# Neural-network predictions for known or invented materials

Within ML-r²SCAN, triclinic SrCuO₃ (space group P-1) is found to have an electronic permittivity of 5.9.
monoclinic K₃Au₂I₁₁ (001) (space group P2₁/c) (from the bulk band edges) was studied in ML-r2SCAN+rVV10, where its ionization potential equals 6.1 eV.
Within an ML model of a learned potential, Ge₁₅As₇Se₇₈ glass is found to have a density of 4.0 g/cm³.
Within ML-r²SCAN, orthorhombic Re₉Al₈Si₁₀ (space group Pmm2) is found to have a bulk modulus of 230 GPa.
orthorhombic CsK₂CaCl₅ (space group Immm) was studied in ML-r2SCAN+rVV10, where its mean electron mass equals 0.5 electron masses.
Within ML-r²SCAN, the amorphous SiO₂/HfO₂ interface modified by an oxide layer of 75 at.% Ac and 25 at.% Zr on a cation basis (remark: a learned potential made the glass; this method failed a lab check; the HfO2 is largely crystalline) is found to have a threshold shift of -0.51 V.
Within ML-r²SCAN, monoclinic Sr₂Te₃O₈ (space group C2/c) is found to have a hole mass of 7 m_e.
Within ML-r2SCAN+rVV10, monolayer ZrSe2 on PtTe is found to have a unrelaxed work of separation of 0.3 J/m².
Si₁₂As₄₁Se₄₇ glass was studied in ML-r2SCAN+rVV10 (remark: a learned potential made the glass), where its formation energy equals -0.1 eV/atom.
orthorhombic Ba₄NCl₅ (space group Immm) was studied in ML-HSEsol, where its static permittivity equals 10.
Within ML-r²SCAN, rhombohedral CsHgTeO₃ (space group R-3m) is found to have a shear modulus of 8 GPa.
Within ML-r2SCAN with HSE06's shift, amorphous Zr36Ta29Hf23Al12 oxide (remark: a learned potential made the glass; this method failed a lab check) is found to have an estimated Tauc gap of 4.9 eV.